Q: What does ML-HSE give for Tl2Ge2O7 (space group Pa-3)?
A: The clamped-ion dielectric permittivity ε(∞) is 4.9.

Q: What does ML-r²SCAN+rVV10 with HSE06 band edges give for a Br atom occupying a Se lattice site in ZnHgMg2Se4 (space group I-42m) (in the growth limit that most favours this defect) (remark: further charges may be stable)?
A: The defect formation enthalpy with the Fermi energy at midgap is 0.3 eV.